## perovskite cadmium hafnate
ML-HSE06, on the structure from r2SCAN results
HSE06 electronic dielectric constant: 4.45